{"formula": "Cs2PtC2H", "sg": "Imm2", "xc": "ML-DFT (r2SCAN)", "incompressibility [GPa]": 28.8}